# A fitted model's guesses for materials that may not exist

- monoclinic Li₃Ni₂MnO₆ in No. 5: ML-r²SCAN+U shear modulus 87 GPa
- interface between Zr₃In and CdSe(0001): ML-r²SCAN with HSE06 band edges (remark: this method failed a lab check) electron barrier -0.53 eV
- NaTa3Cr7Te11 in Cmme: ML-HSE06 predicted band gap 0.00 eV
- monoclinic Ca₂DyTaO₆ in No. 14: ML-r2SCAN shear modulus 85 GPa
- orthorhombic KNa₂Zn₂FeI₁₂ in No. 49: ML-r²SCAN+U+rVV10 hole mass 1.86 m_e
- orthorhombic Sr₂Au₃P in No. 25: ML-r2SCAN predicted band gap 0.00 eV
- Pm3̄m CoAl(110)/Pnma Mg₂SiO₄(100) contact, coincidence cell 2: ML-r²SCAN+rVV10 with HSE06 band edges (remark: this method failed a lab check) electron barrier 3.34 eV
- tetragonal Gd₂O₃ in No. 114, O diffusion via vacancies, ion charge: -2, path: the easiest: ML-HSE06 on a learned potential's paths migration barrier 0.47 eV
- monoclinic Sr₂₁Lu₂O₂₄ in No. 10: ML-r2SCAN shear modulus 60 GPa
- Cu(001) on LaScO3(100) (orthorhombic perovskite structure): ML-r²SCAN+rVV10 (remark: this method failed a lab check) work of separation 1.28 J/m²
- P6₃/mmc Mg(0001)/C2/c YNbO₄(010) contact: ML-r²SCAN+rVV10 with HSE06 band edges (remark: this method failed a lab check) electron barrier 0.38 eV
- MgInCrO4 in P4122: ML-r²SCAN+U bulk modulus 171 GPa